crystal	theory	remark	Φ_m,eff [eV]
GaLa on amorphous SiO2	ML-r²SCAN	a learned potential made the glass; this method failed a lab check	3.06